compound & functional & remark & result \\
\hline
amorphous As21Sb26Te53 & ML-r2SCAN+D3 & a learned potential made the glass & predicted E_g (without band tails) 0.96 eV \\
S₀.₇₄Ge₀.₂₆ glass & ML-HSE06 hybrid DFT & a learned potential made the glass & predicted E_g (without band tails) 3.18 eV \\
Se₀.₆₂As₀.₂₁Ge₀.₁₇ glass & ML-HSE06 hybrid DFT & a learned potential made the glass & predicted E_g (without band tails) 2.32 eV \\
amorphous As13Sb25Ge18Se44 & ML-HSE06 hybrid DFT & a learned potential made the glass & predicted E_g (without band tails) 1.67 eV \\
S₀.₅₉Si₀.₂₉Ga₀.₁₂ glass & ML-r2SCAN+D3 & a learned potential made the glass & predicted E_g (without band tails) 2.47 eV \\
silicon scandium oxynitride glass (Si₀.₅₈Sc₀.₄₂O₁.₁₃₁N₀.₄₄) & ML-HSE06 hybrid DFT & a learned potential made the glass & predicted electronic gap counting tail states 4.30 eV \\
Ga₀.₃₉Te₀.₃₉Se₀.₂₂ glass & ML-HSE06 hybrid DFT & a learned potential made the glass & predicted E_g (without band tails) 1.92 eV \\
amorphous As59Ga6Ge35 & ML-HSE06 hybrid DFT & a learned potential made the glass & predicted E_g (without band tails) 1.66 eV \\
amorphous Si65Pd14Y11Sc10 oxide & ML-HSE06 hybrid DFT & a learned potential made the glass & predicted electronic gap counting tail states 4.73 eV \\
As₀.₇₉Se₀.₂₁ glass & ML-r2SCAN+D3 & a learned potential made the glass & predicted E_g (without band tails) 1.36 eV \\
amorphous Si59Sr41 oxide & ML-HSE06 hybrid DFT & a learned potential made the glass & predicted electronic gap counting tail states 5.36 eV \\
Si₀.₆₃Al₀.₂₉Y₀.₀₈O₁.₈₁ glass & ML-r2SCAN meta-GGA & a learned potential made the glass & predicted electronic gap counting tail states 4.69 eV \\